Predictions of a model fitted to DFT for real and hypothetical materials (not simulated directly):

a-Sb40Ge18Se42 by ML-r²SCAN with HSE06's shift (remark: a learned potential made the glass; this method failed a lab check) -> predicted Tauc band gap 0.63 eV